ML estimates for real and hypothetical materials (not simulated directly):

Within ML-r2SCAN+rVV10 with HSE06 band edges, Ge vacancy in MgGeAs2 (I-42d) (in the growth that favours it most) (remark: further charges may be stable) is found to have a midgap formation energy of 1.89 eV.